Estimates, from a fitted model

Each compound, then its ML-estimated transverse sound speed [km/s]
InPd3 is 2.06
Ni4Sn2.84Sb9.16 is 2.31